formula & symmetry & system & method & remark & result \\
\hline
glassy 40.6ZnO–37.4GeO$_{2}$–15WO$_{3}$–7In$_{2}$O$_{3}$ (mol%) & - & - & ML-r²SCAN with HSE06's shift & a learned potential made the glass; this method failed a lab check & estimated band gap energy by the Tauc method 3.8 eV \\
SnS (stannous sulfide) & Pnma & neutral sulfur vacancy defect, S-rich conditions & ML-r²SCAN+rVV10 & - & defect formation enthalpy ΔH$_{f}$ 2.5 eV \\